Pd5In3 on Si(110) / ML-r2SCAN with HSE06 band edges (remark: this method failed a lab check) / n-type Schottky barrier height 0.62 eV
LaS on top of GaAs(100) / ML-r2SCAN with HSE06 band edges (remark: this method failed a lab check) / n-type Schottky barrier height 0.73 eV
HfRu on top of ZnO(10-10) / ML-r2SCAN with HSE06 band edges (remark: this method failed a lab check) / n-type Schottky barrier height -0.21 eV
YGa6 on top of Si(100), with Ag segregated at the interface / ML-r2SCAN with HSE06 band edges (remark: this method failed a lab check) / n-type Schottky barrier height 0.25 eV
Zr3Au on top of InGaAs2(001) / ML-r2SCAN with HSE06 band edges (remark: this method failed a lab check) / n-type Schottky barrier height -0.20 eV
Yb3Ge5 on Si(111) / ML-r2SCAN with HSE06 band edges (remark: this method failed a lab check) / n-type Schottky barrier height 0.28 eV
AuGa2 on top of diamond(110) / ML-r2SCAN with HSE06 band edges (remark: this method failed a lab check) / n-type Schottky barrier height 4.21 eV
TiZn2 on top of AlGaAs2(001) / ML-r2SCAN with HSE06 band edges (remark: this method failed a lab check) / n-type Schottky barrier height 0.83 eV
MnSi on F-terminated diamond(110) / ML-r2SCAN with HSE06 band edges (remark: this method failed a lab check) / n-type Schottky barrier height 0.95 eV
TaC on top of GaN(000-1) / ML-r2SCAN with HSE06 band edges (remark: this method failed a lab check) / n-type Schottky barrier height 0.84 eV
ScAl3 on AlGaN2(0001) / ML-r2SCAN with HSE06 band edges (remark: this method failed a lab check) / n-type Schottky barrier height 1.13 eV
Ta3Au on top of Ge(100) / ML-r2SCAN with HSE06 band edges (remark: this method failed a lab check) / n-type Schottky barrier height 0.52 eV
VNi3 on SiGe(110) / ML-r2SCAN with HSE06 band edges (remark: this method failed a lab check) / n-type Schottky barrier height 0.68 eV
Co2Si on AlN(0001) / ML-r2SCAN with HSE06 band edges (remark: this method failed a lab check) / n-type Schottky barrier height 2.54 eV
PdCu3 on top of c-BN(001) / ML-r2SCAN with HSE06 band edges (remark: this method failed a lab check) / n-type Schottky barrier height 3.55 eV
NbC on InAs(001) / ML-r2SCAN with HSE06 band edges (remark: this method failed a lab check) / n-type Schottky barrier height -0.51 eV
CoGa3 on top of c-BN(001) / ML-r2SCAN with HSE06 band edges (remark: this method failed a lab check) / n-type Schottky barrier height 3.19 eV
ScAg on top of 6H-SiC(000-1) / ML-r2SCAN with HSE06 band edges (remark: this method failed a lab check) / n-type Schottky barrier height 1.14 eV
Eu on top of α-Ga2O3(0001) / ML-r2SCAN with HSE06 band edges (remark: this method failed a lab check) / n-type Schottky barrier height -0.03 eV
Hf2Pd on top of ZnO(10-10) / ML-r2SCAN with HSE06 band edges (remark: this method failed a lab check) / n-type Schottky barrier height -0.27 eV
Cu2Sb on top of InGaP2(001) / ML-r2SCAN with HSE06 band edges (remark: this method failed a lab check) / n-type Schottky barrier height 0.91 eV
ScCu on top of AlGaAs2(110) / ML-r2SCAN with HSE06 band edges (remark: this method failed a lab check) / n-type Schottky barrier height 0.62 eV
NiZn on InAlAs2(110) / ML-r2SCAN with HSE06 band edges (remark: this method failed a lab check) / n-type Schottky barrier height 0.47 eV
V2C on top of β-Ga2O3(001) / ML-r2SCAN with HSE06 band edges (remark: this method failed a lab check) / n-type Schottky barrier height 0.07 eV
CoGa3 on top of Si(111), with Ga segregated at the interface / ML-r2SCAN with HSE06 band edges (remark: this method failed a lab check) / n-type Schottky barrier height 0.61 eV
HfNi2Ga on InGaP2(110) / ML-r2SCAN with HSE06 band edges (remark: this method failed a lab check) / n-type Schottky barrier height 0.73 eV
Sc5Si3 on top of AlGaN2(000-1) / ML-r2SCAN with HSE06 band edges (remark: this method failed a lab check) / n-type Schottky barrier height 1.69 eV
PtSn2 on Si(110), with segregated Li / ML-r2SCAN with HSE06 band edges (remark: this method failed a lab check) / n-type Schottky barrier height 0.60 eV
YCu2 on SiGe(110) / ML-r2SCAN with HSE06 band edges (remark: this method failed a lab check) / n-type Schottky barrier height 0.56 eV
PtCoO2 on top of Ge(111) / ML-r2SCAN with HSE06 band edges (remark: this method failed a lab check) / n-type Schottky barrier height 0.36 eV
VPd3 on top of GaN(10-10) / ML-r2SCAN with HSE06 band edges (remark: this method failed a lab check) / n-type Schottky barrier height 0.90 eV
LaIr5 on top of Ge(100) / ML-r2SCAN with HSE06 band edges (remark: this method failed a lab check) / n-type Schottky barrier height 0.51 eV